Machine-learning estimates for materials that may not exist (not calculations)

an ML model of a learned potential predicts that amorphous Ge66Ti34 oxynitride with 33% N has a volumetric mass density of 4.06 g/cm3.
an ML model of a learned potential predicts that amorphous As–Sb (49 at.% As and 51 at.% Sb) has a volumetric mass density of 5.49 g/cm3.
an ML model of a learned potential gives amorphous Ge–Si–S (25 at.% Ge, 10 at.% Si and 65 at.% S) a volumetric mass density of 2.32 g/cm3.
an ML model of a learned potential predicts that amorphous MgAlSiOx (Mg:Al:Si = 51:31:18) has a volumetric mass density of 2.80 g/cm3.
an ML model of a learned potential predicts that amorphous Ge–Si–Se–S (29 at.% Ge, 14 at.% Si, 18 at.% Se and 39 at.% S) has a volumetric mass density of 3.11 g/cm3.
an ML model of a learned potential predicts that amorphous Si-La-O-N (cation ratio Si:La = 96:4, N/(N+O) = 0.36) has a volumetric mass density of 2.78 g/cm3.
an ML model of a learned potential gives amorphous Ge–Te–Se (8 at.% Ge, 18 at.% Te and 74 at.% Se) a volumetric mass density of 4.44 g/cm3.
an ML model of a learned potential gives amorphous As25Ge15Ta12S38Se10 a volumetric mass density of 4.04 g/cm3.
an ML model of a learned potential gives amorphous SiSrOx (Si:Sr = 96:4) a volumetric mass density of 2.28 g/cm3.
an ML model of a learned potential gives amorphous Ge–Si–Te (25 at.% Ge, 21 at.% Si and 54 at.% Te) a volumetric mass density of 4.70 g/cm3.
an ML model of a learned potential predicts that amorphous Si–Sb–Se–S (44 at.% Si, 15 at.% Sb, 3 at.% Se and 38 at.% S) has a volumetric mass density of 2.87 g/cm3.
an ML model of a learned potential gives amorphous Ge8Ga4Te49Se39 a volumetric mass density of 5.01 g/cm3.
an ML model of a learned potential predicts that amorphous Ge24Sb26S50 has a volumetric mass density of 3.92 g/cm3.
an ML model of a learned potential gives amorphous Si-Y-O-N (cation ratio Si:Y = 87:13, N/(N+O) = 0.3) a volumetric mass density of 2.91 g/cm3.
an ML model of a learned potential gives amorphous Si91Y9 oxynitride with 19% N a volumetric mass density of 2.66 g/cm3.
an ML model of a learned potential gives amorphous Ge–As–Te–S (5 at.% Ge, 8 at.% As, 69 at.% Te and 18 at.% S) a volumetric mass density of 5.13 g/cm3.
an ML model of a learned potential gives amorphous Ta41Y26Sb21Ti12 oxide a volumetric mass density of 5.72 g/cm3.
an ML model of a learned potential gives amorphous Ge–Si–Se (6 at.% Ge, 15 at.% Si and 79 at.% Se) a volumetric mass density of 3.57 g/cm3.
an ML model of a learned potential predicts that amorphous SiMgTiOx (Si:Mg:Ti = 76:15:9) has a volumetric mass density of 2.33 g/cm3.
an ML model of a learned potential gives amorphous As53Si15S21Se11 a volumetric mass density of 3.42 g/cm3.
an ML model of a learned potential predicts that amorphous Ga–Bi–Ge–Se (6 at.% Ga, 6 at.% Bi, 32 at.% Ge and 56 at.% Se) has a volumetric mass density of 4.72 g/cm3.
an ML model of a learned potential predicts that amorphous Ge–Si–Te–Se (13 at.% Ge, 13 at.% Si, 35 at.% Te and 39 at.% Se) has a volumetric mass density of 4.27 g/cm3.
an ML model of a learned potential predicts that amorphous Sc78Si22 oxide has a volumetric mass density of 3.54 g/cm3.
an ML model of a learned potential gives amorphous Si29As10Se27S34 a volumetric mass density of 2.46 g/cm3.
an ML model of a learned potential predicts that amorphous Si-Al-Y-O-N (cation ratio Si:Al:Y = 62:22:16, N/(N+O) = 0.2) has a volumetric mass density of 3.05 g/cm3.
an ML model of a learned potential predicts that amorphous Y-Si-O-N (cation ratio Y:Si = 54:46, N/(N+O) = 0.36) has a volumetric mass density of 4.25 g/cm3.
an ML model of a learned potential gives amorphous Ga–Si–Sb–S (25 at.% Ga, 16 at.% Si, 18 at.% Sb and 41 at.% S) a volumetric mass density of 3.57 g/cm3.
an ML model of a learned potential predicts that amorphous Al-Si-O-N (cation ratio Al:Si = 63:37, N/(N+O) = 0.06) has a volumetric mass density of 2.68 g/cm3.
an ML model of a learned potential predicts that amorphous Al77Ge23 oxide has a volumetric mass density of 3.22 g/cm3.
an ML model of a learned potential predicts that amorphous Si-Y-O-N (cation ratio Si:Y = 54:46, N/(N+O) = 0.39) has a volumetric mass density of 4.05 g/cm3.
an ML model of a learned potential gives amorphous LaSiTaOx (La:Si:Ta = 44:30:26) a volumetric mass density of 5.71 g/cm3.
an ML model of a learned potential predicts that amorphous AlYScSiOx (Al:Y:Sc:Si = 44:38:9:9) has a volumetric mass density of 3.92 g/cm3.